Estimates, from a fitted model

# ML-estimated Debye characteristic temperature [kelvin]; ML-estimated enthalpy of formation from the elements [eV/atom]; ML-estimated thermal conductivity k [W/(m K)]; ML-estimated atomic volume Ω [Å³]
HfIrSn: 250, -0.83, 8.2, 18.83
SAl2Br5: 130, -1.30, 1.25, 31.2
Mg3SnPd6: 270, -0.69, 33.6, 15.91
VGeSe3 (R-3): 230, -0.62, 2.68, 22.1
LuTlNi4 (F-43m): 270, -0.34, 15.6, 14.28
Nb2.7Lu0.3 (P6_3/mmc): 240, -0.02, 20.0, 18.93
Ti0.88W0.12Se2 (P6_3/mmc): 230, -1.11, 3.02, 21.4
HoNbGe: 290, -0.72, 10.7, 20.5
LaSb2Pt: 220, -1.00, 8.7, 25.2
Ti2SnPd2: 290, -0.63, 8.4, 16.63
LaIn2Au (P4/nmm): 210, -0.62, 15.8, 24.3
NdMo2Si2C: 420, -0.51, 15.2, 15.84
RuB1.8Si0.2: 670, -0.33, 31.7, 9.28
BaCu2SnS2Te2 (P3221): 220, -0.78, 0.83, 26.7
SnPPd: 270, -0.42, 14.2, 18.33
Au0.11Pd0.89Te2 (P-3m1): 210, -0.29, 16.0, 24.2
Ta0.9Hf0.1P2: 490, -0.76, 9.7, 15.71
RbCuGeTe3: 160, -0.44, 0.73, 31.8
InAl: 200, 0.02, 123, 21.5
Mn2HgCd2Te3Se2: 160, -0.52, 0.69, 28.7
KCrH4Br4O10: 210, -0.66, 1.24, 15.12
Gd9Ta3C2O25: 390, -3.39, 1.49, 12.80
Ta0.92Re0.08: 270, -0.07, 31.1, 17.80
CaBPH10 (P-62m): 390, -0.20, 2.25, 10.12